Estimates, from a fitted model

# ML-estimated lattice thermal conductivity [W/(m K)]
MgCu2GeTe4 | 2.75
Sr₀.₉₄Fe₄Bi₉.₀₆Sb₃.₀₂ | 0.90
Yb2Y3TaSnO11 | 2.44
Al₂FeS₇Y₂ | 2.42
Co₂GaPtSe₂ | 3.45
NbORu₂ | 11.0
Ge₁.₀₁O₀.₀₃S₀.₉₇ | 2.34
Al₂OsTe | 4.60
Hf0.47Zr0.53Zn2 (Fd-3m) | 5.3
TbGeRh2 | 5.2
Ce₁.₈La₀.₂Sb | 2.43
Ba₃InSb₃ | 0.74
B₂Ni₉P₈ | 5.3
GaSiTe₃ | 1.46
Ba₅Se₆Te₂ | 1.08
SmY3SnTe7 | 0.89
Ag₄Ba₂Se₂Te₄Zr | 0.408
I₃Sb₂Te | 0.60
MgMnSb₂ | 2.57
Pt₀.₀₃Hg₀.₉₇S | 0.71
Ba₄Se₅Te₂Yb₂ | 1.25
Pt₀.₉₉Mn₀.₀₁Sb₂ | 6.3
La0.89Fe3.6Os0.4Sb12.02 (Im-3) | 1.42
BaNi₁.₉₁Co₀.₀₉As₂ | 2.87
Nb₀.₈₆Co₀.₇₅Cu₀.₂₅Sb | 3.16
Ag₂SeTe₂ | 0.50
Ba₀.₈Nb₀.₂Cd₂As₂ | 1.24
Pr₀.₉Fe₃.₉₆Os₀.₀₄Sb₁₂ | 1.27
OsGe3 | 4.21
GeK₄Sb₆ | 0.484
Ni9In5Tl6 | 1.96